Estimates from a network trained on simulations for real and hypothetical materials (not simulated directly)

| Compound | Symmetry | Theory | Static dielectric constant |
|---|---|---|---|
| MnNaGe2O6 | #15 | ML-r2SCAN+U and HSE06 | 8.8 |
| CuAgLa2O2S2 | #115 | ML-r²SCAN | 23.3 |
| Al4Ga12AsP15 | #160 | ML-r²SCAN | 10.8 |
| BeCsAs | #216 | ML-r2SCANh | 11.4 |
| Cr2InRbO8 | #12 | ML-r2SCAN+U | 7.1 |
| Cu2FeO2(BiO3) | Pbam | ML-r2SCAN+U and HSE06 | 17.3 |
| Pb2TaO8Se2Cl | #4 | ML-r²SCAN | 24.7 |
| TiLiRbS3 | #15 | ML-r²SCAN | 15.1 |